Ba2Sr3Sn4 [P21/c] was studied in ML-r2SCAN, where its N(EF) equals 0.91 per eV per atom.

Within ML-r2SCAN, V₆CoNi₆BiRh₉ [Cmcm] is found to have a reflectance at a wavelength of 650 nm of 68.0 %.

Within ML-r2SCAN+rVV10, Zn₃TeSe₂ [I4̄m2] is found to have a volume of 24.3 Å3/atom.

Within ML-r2SCAN, TiV4O12 [R-3] (at 300 K) is found to have a LTC along the c-axis of 1.42 W/m·K.

Within ML-r2SCAN, CaCd2Se3 [Cc] is found to have a Fröhlich electron-phonon coupling parameter for holes of 2.08.

Mg₃Pt(OH)₆Cl₂ [C2/m] was studied in ML-r2SCAN+rVV10, where its E_coh equals 4.18 eV/atom.

Within ML-r2SCAN, Ti₂Os₅Pt [Pbam] is found to have a reflectance at a wavelength of 450 nm of 63.0 %.

NbAsS₅ [P1] was studied in ML-r2SCAN+rVV10 and r2SCAN, where its max. longitudinal piezo coefficient e equals 0.21 C/m2.

Within ML-r2SCAN, Fe₅Al₂Si₃ [C2/m] is found to have an E_coh of 4.69 eV/atom.

Within ML-r2SCAN, Li₁₀B₁₄O₂₅I₂ [F23] is found to have a mass-specific isochoric heat capacity at 298 K of 0.770 J g⁻¹ K⁻¹.

Within ML-r2SCAN, Sr₆Ge₅C₂ [Pmmn] is found to have a shear wave velocity of 2.62 km/s.

Within ML-r2SCAN, TlSr₂LaCu₂O₇ [Pmm2] is found to have a magnetic transition temperature from mean-field theory (MFT) of 419 K.